## amorphous Fe78Sc22 oxide
ML-r2SCAN with HSE06's shift results
remark: a learned potential made the glass; this method failed a lab check
predicted Eg (Tauc): 3.95 eV

## non-crystalline Al13.9Hf13.5Zr8.2O64.3
ML-r2SCAN with HSE06's shift results
remark: a learned potential made the glass; this method failed a lab check
predicted Eg (Tauc): 5.45 eV